Estimated by a model fitted to DFT

HfZrO4 in Pc, single Te atom replacing O next to a single As atom replacing Hf, an ordered alloy by estimated HSE06 (remark: shallow levels aren't counted) => +3/+1 charge-state transition energy above the VBM 1.76 eV
rock-salt MgO, Ge_Mg substitution paired with indium on the magnesium site by ML-predicted HSE06 (remark: shallow levels aren't counted) => position of the 0/-1 level above the VBM 5.66 eV
monoclinic HfO2, F atom occupying an O site next to Mo in place of one Hf atom by ML-predicted HSE06 (remark: shallow levels aren't counted) => position of the +2/+1 level above the VBM 2.96 eV
orthorhombic Si2N2O, Si vacancy paired with a Fe_i interstitial by ML-estimated HSE06 (remark: shallow levels aren't counted) => location of ε(-3/-4) above the valence band edge 6.35 eV
zinc-blende GaAs in F-43m, 1NN complex of an interstitial Li atom with Sb on the Ga sublattice by ML-predicted HSE06 (remark: shallow levels aren't counted) => ε(+3/+1) referenced to the valence band edge 1.04 eV
zircon-type ZrSiO4, substitutional La on the Zr site and the C_i defect on neighbouring sites by surrogate HSE06 (remark: shallow levels aren't counted) => transition level above valence band (-1/-2) 4.99 eV
monoclinic ZrO2, Na at a Zr site paired with a vacant O site by surrogate HSE06 (remark: shallow levels aren't counted) => thermodynamic +1/-1 level above the valence band 1.24 eV
silicon, iodine atom occupying a silicon site next to phosphorus substituting for silicon by surrogate HSE06 (remark: shallow levels aren't counted) => transition level above valence band (+2/+1) 0.56 eV